ML estimates for known or invented materials (not first-principles results).

Q: What does ML-r2SCAN meta-GGA give for SrAu5Zn [F-43m]?
A: The free-carrier plasma frequency is 4.8 eV.